Estimates for ideal, clean interfaces

[ML-predicted r2SCAN+rVV10] C2/m NbSb2(001) on Fm-3m GeTe(110) (remark: this method failed a lab check: work of separation): work of separation W_sep = 1.7 J/m2
[ML-predicted r2SCAN+rVV10] TaNi2(110) deposited on Hf(10-10): work of separation W_sep = 4.2 J/m2
[ML-predicted r2SCAN+rVV10] Mo2C(111) deposited on Sr3Ti2O7(001) (remark: this method failed a lab check: work of separation): work of separation W_sep = 1.4 J/m2
[ML-predicted r2SCAN+rVV10] AlB2(0001) deposited on Ta6S(10-1): work of separation W_sep = 4.1 J/m2
[ML-predicted r2SCAN+rVV10] FePt(101) deposited on NaScO2(0001) (remark: this method failed a lab check: work of separation): work of separation W_sep = 0.6 J/m2
[ML-predicted r2SCAN+rVV10] V8N(100) deposited on CuInO2(11-20) (remark: this method failed a lab check: work of separation): work of separation W_sep = 3.7 J/m2
[ML-predicted r2SCAN+rVV10] HgIn(10-14) deposited on LaMg2(100): work of separation W_sep = 2.3 J/m2
[ML-predicted r2SCAN+rVV10] NbIr(110) deposited on Zr3Te(110): work of separation W_sep = 4.7 J/m2
[ML-predicted r2SCAN+rVV10] SbI3(0001) deposited on CaCd2P2(0001): work of separation W_sep = 0.4 J/m2
[ML-predicted r2SCAN+rVV10] NbAs(103) deposited on Fe(110): work of separation W_sep = 3.4 J/m2
[ML-predicted r2SCAN+rVV10] GdNbO4(110) deposited on TiPtGe(110): work of separation W_sep = 1.9 J/m2
[ML-predicted r2SCAN+rVV10] PrMg2(110) deposited on cubic CuI(110) (remark: this method failed a lab check: work of separation): work of separation W_sep = 1.5 J/m2
[ML-predicted r2SCAN+rVV10] FePt(101) deposited on Ba2NF(10-14) (remark: this method failed a lab check: work of separation): work of separation W_sep = 1 J/m2
[ML-predicted r2SCAN+rVV10] Ti(0001) deposited on SrSn(001): work of separation W_sep = 1.9 J/m2
[ML-predicted r2SCAN+rVV10] Au(110) deposited on BaS(100) (remark: this method failed a lab check: work of separation): work of separation W_sep = 0.9 J/m2
[ML-predicted r2SCAN+rVV10] Im-3m W(110) on R3c BiAlO3(11-20) (remark: this method failed a lab check: work of separation): work of separation W_sep = 3.3 J/m2